Machine-learning estimates, not calculations

## trigonal Si3N4(10-10) with an AlGaAs2(112) [zincblende (110)] overlayer
surrogate r²SCAN+rVV10 results
work of separation W_sep: 1.79 J/m²

## NiSb2(010) with a LuMg(110) overlayer
surrogate r²SCAN+rVV10 results
work of separation W_sep: 2.48 J/m²

## P-6m2 WC(10-10) on Pmn21 Te2SO7(010)
surrogate r²SCAN+rVV10 results
remark: this method failed a lab check: work of separation
work of separation W_sep: 0.37 J/m²

## HfB12(100) with a Ta2Te3(20-1) overlayer
surrogate r²SCAN+rVV10 results
work of separation W_sep: 0.6 J/m²